Neural-network predictions for possibly hypothetical materials (not calculations).

* BaNi3Sn2 (space group P6_3/mmc, no. 194): ML-DFT-r2SCAN energy of the lowest-lying plasmon 11.8 eV
* La6CoAu2 (space group P21/c): ML-DFT-r2SCAN imaginary dielectric function ε2 (interband only) at 1 eV 43.0